At the ML-r²SCAN+rVV10 level, As1 Ge3 Te3 Y8 in P-1 shows an interband ε2 (1 eV) of 6.